These calculated values have been blurred a little, so none is exact

Formula; Symmetry; Case; Theory; Remark; Result
HfO2; Pca21; La on Hf's site next to Y on Hf's site; approximate DFT-HSE06; "the host may rearrange around La_Hf–Y_Hf(+2); the host may rearrange around La_Hf(+1); the host may rearrange around Y_Hf(+1)"; pair binding energy (positive = bound) for La_Hf (q = +1) + Y_Hf (q = +1) → (La_Hf–Y_Hf) (q = +2) 0.92 eV
α-Al2O3; R-3c; F at the O position paired with C at the Al position; approximate DFT-HSE06; "C_Al–F_O(-3) has rearranged away from the named sites; C_Al–F_O can rearrange into a lower defect; the host may rearrange around C_Al(-3)"; pair binding energy (positive = bound) for C_Al (q = -3) + F_O (q = 0) → (C_Al–F_O) (q = -3) 5.07 eV